Estimated by a model fitted to DFT

I4/mmm NbPd3 (001)/Pnma SrNbO3 (010)
functional: ML-r²SCAN+rVV10
work of separation per unit area: 3.17 J/m²

Pbam Y4C5 (110)/Pm-3m YMg (100)
functional: ML-r²SCAN+rVV10
work of separation per unit area: 1.98 J/m²